Machine-learning estimates, not calculations

{"compound": "Hf (0001) in contact with Al-terminated LiAlO₂ (101)", "method": "ML-estimated r2SCAN+rVV10", "remark": "this method failed a lab check: a work of adhesion's change between two substrates", "work of separation (WoS) [J/m²]": 2.36}